# Predictions of a model fitted to DFT for known or invented materials (not simulated directly)

With ML-r2SCAN meta-GGA, we obtain for NaInSb$_4$ (space group #62) a clamped-ion permittivity ε$_∞$ computed with the r2SCAN functional of 14.
Calculations on Sr$_3$Zn$_2$TeP$_3$Pt$_{10}$(114) (space group #119) with ML-r2SCAN meta-GGA yield a vacuum work function of 4.1 eV.